Surrogate-model predictions

According to ML-estimated r²SCAN+rVV10, Pt$_3$Si (110) on top of monoclinic MoO$_2$ (10$\bar{1}$) has a work of interfacial separation of 1.83 J/m2.
At the ML-estimated r²SCAN+rVV10 level, Tl (0001) on top of VN (100) shows a work of interfacial separation of 0.88 J/m2.
At the ML-estimated r²SCAN+rVV10 level, AuSn (10$\bar{1}$0) on top of GaF$_3$ (11$\bar{2}$0) (remark: this method failed a lab check: work of separation) shows a work of interfacial separation of 0.48 J/m2.
At the ML-estimated r²SCAN+rVV10 level, MgF$_2$ (110) on top of LuPO$_4$ (100) shows a work of interfacial separation of 0.61 J/m2.
At the ML-estimated r²SCAN+rVV10 level, Mo$_2$N (100) on top of TaB$_2$ (10$\bar{1}$1) shows a work of interfacial separation of 3.1 J/m2.
At the ML-estimated r²SCAN+rVV10 level, BaO (100) on top of LaCuOSe (102) shows a work of interfacial separation of 1.03 J/m2.
According to ML-estimated r²SCAN+rVV10, Fe (100) on top of ZrSi$_2$ (010) has a work of interfacial separation of 4.37 J/m2.
According to ML-estimated r²SCAN+rVV10, HoHg (110) on top of Er (0001) has a work of interfacial separation of 2.36 J/m2.
According to ML-estimated r²SCAN+rVV10, FeAl$_6$ (100) on top of In (001) has a work of interfacial separation of 1.29 J/m2.
According to ML-estimated r²SCAN+rVV10, RbTbS$_2$ (0001) on top of hexagonal MoTe$_2$ (0001) has a work of interfacial separation of 0.23 J/m2.
According to ML-estimated r²SCAN+rVV10, Mn$_5$Ge$_3$ (10$\bar{1}$0) on top of AgInSe$_2$ (110) (remark: this method failed a lab check: work of separation) has a work of interfacial separation of 1.06 J/m2.
According to ML-estimated r²SCAN+rVV10, SiGe (110) on top of Ba$_2$ZrO$_4$ (001) has a work of interfacial separation of 0.63 J/m2.
According to ML-estimated r²SCAN+rVV10, NbTe$_4$ (110) on top of MoP (10$\bar{1}$0) has a work of interfacial separation of 0.57 J/m2.
At the ML-estimated r²SCAN+rVV10 level, TaNi$_2$ (110) on top of KCuO$_2$ (010) (remark: this method failed a lab check: work of separation) shows a work of interfacial separation of 0.33 J/m2.
At the ML-estimated r²SCAN+rVV10 level, Re (10$\bar{1}$0) on top of Ti$_3$AlN (110) shows a work of interfacial separation of 4.63 J/m2.
According to ML-estimated r²SCAN+rVV10, I41/amd Mo2N(100) on Pm-3m AuZn(111) has a work of interfacial separation of 2.68 J/m2.